Estimates, from a fitted model

# ML-estimated average volume per atom [Å³]; ML-estimated formation enthalpy [eV/atom]; ML-estimated highest zone-center phonon frequency [meV]; ML-estimated Debye temperature [K]
TiC5Cl3F5 is 17.39 -1.2 207 190
ZnCoAsF₂O₅ [Pna2₁] is 12.55 -1.6 116 340
CaC₄O₄ is 13.43 -1.3 247 390
ErSeO₄ is 13.41 -2.3 108 370
AgPr₂CsSe₄ is 29.8 -1.7 22.9 190
In₂I₃ is 39.5 -0.54 17.7 110
SnCe₂Ge₂ is 24.9 -0.80 27.3 240
Sr₂As₃ is 28.0 -1.0 29.8 260
FeH₇C₂NBr₂O₂ is 12.13 -0.64 382 250
KSbPO₅ is 14.48 -2.2 143 380
AgBa₃Hf₄O₁₂ is 14.23 -3.4 93.3 410
ScGeSe3 is 24.4 -1.1 44.2 220
YbAl₂Ge₁.₃Si₀.₇ is 21.0 -0.49 48.6 310
IrCaB₄ is 10.38 -0.54 122 610
Ni₂Sc₄N is 16.09 -0.9 64.3 400
Na3TeF7 is 14.25 -2.6 68.5 290
InCs₂Br₅ is 37.8 -1.6 26.4 110
HgEu₂ is 35.4 -0.46 10.9 130
RhAgNd [P6̄2m] is 20.2 -0.50 24.3 210
In₀.₇₈₂Sn₀.₁₃₈Pd₀.₈₈₈Au₀.₁₉₂ is 18.19 -0.53 24.7 210
Ni₆ZrGe₆ is 13.50 -0.43 39.5 420
ZnCo₂Si₂ [P3̄m1] is 12.45 -0.37 50.7 520
Ag₃Al₂Yb is 19.10 -0.29 35.0 240
Rh₂.₀₈Ir₀.₉₂Pb₂S₂ is 18.54 -0.38 46.6 220